| Compound | Symmetry | Method | Result |
|---|---|---|---|
| K4PrTi2N13O40 | P21 | ML-hybrid DFT (HSE06) | electronic dielectric constant 2.39 |
| AlCrFeO6 | P42nm | ML-r2SCAN+U and HSE06 | electronic dielectric constant 8.2 |
| PbTiO3 | No. 161 | ML-DFT (r2SCAN) | electronic dielectric constant 6.65 |
| Ge6H10N4O8S2Zn | No. 2 | ML-hybrid DFT (HSE06) | electronic dielectric constant 3.21 |
| Fr6Te2S | No. 189 | ML-hybrid DFT (HSE06) | electronic dielectric constant 4.04 |
| NiSnF4 | Pmn21 | ML-hybrid DFT (HSE06) | electronic dielectric constant 2.88 |
| CsK2YNb2O8 | No. 147 | ML-DFT (r2SCAN) | r2SCAN-calculated ε_inf 3.01 |
| La4Hf3O12 | No. 186 | ML-PBE0 | electronic dielectric constant 4.01 |